Q: What does ML-r2SCAN+rVV10 give for CuPd(110) on W-ended WC(0001) (tungsten carbide structure)?
A: The interfacial separation is 2.20 angstrom.

Task: estimate the ML-r2SCAN+U result for Bi2MgMnO6 (R-3, rhombohedral).
Answer: m_e* (DOS) 1.21 m_0

Q: What does ML-r2SCAN+rVV10 and r2SCAN give for Sr2LaInSe5 (Cmc21)?
A: The frequency of the highest polar LO mode is 250 cm⁻¹.

Q: What does ML-HSE give for MgV3Si2O8 (C2/c, monoclinic)?
A: The refractive index anisotropy (Δn) is 0.064.

Task: estimate the ML-r2SCAN+U result for V2S4Br (Cc, monoclinic).
Answer: maximum phonon gap 62 cm⁻¹

Q: What does ML-GGA-PBEsol give for CuIn3 (P6_3/mmc, hexagonal)?
A: The D(E_F) is 0.384 per eV per atom.

Task: estimate the ML-r²SCAN result for Rh8Zn3In2 (P2/m, monoclinic).
Answer: α_s (opaque sample) 32.1 %

Q: What does ML-r²SCAN give for TiMnCoCu (P42/mcm)?
A: The α_s (opaque sample) is 44.7 %.

Q: What does ML-r²SCAN give for Ti6C4Bi (Cmcm, orthorhombic)?
A: The characteristic Debye temperature Θ is 597 K.

Q: What does ML-r2SCAN+SOC give for Mn2H6SrO6 (P2_1/c, monoclinic)?
A: The conduction-band spin-splitting constant α is 0.0000 eV Å.

Q: What does ML-r2SCAN+rVV10 give for K3SI (P6_3/mmc, hexagonal)?
A: The hole effective mass in the ab plane is 4.4 m_0.

Q: What does ML-r2SCAN+rVV10 and r2SCAN give for Ag2MgGeTe4 (I-42m, tetragonal)?
A: The largest shear piezoelectric strain coefficient is 5.1 pC/N.

Task: estimate the ML-r2SCAN+rVV10 result for Ba2Pd (C2/m).
Answer: spectral position of the reflectivity minimum 473 nm

Q: What does ML-r²SCAN give for Sr3Se2Si4 (C2/m)?
A: The transverse sound velocity is 2.78 km/s.

Task: estimate the ML-HSE result for MgBeHg2S4 (F-43m).
Answer: R (below E_g) 0.171

Q: What does ML-r²SCAN give for CdCaCo2F8 (I-4, tetragonal)?
A: The zero-point energy (ZPE) is 46.1 meV/atom.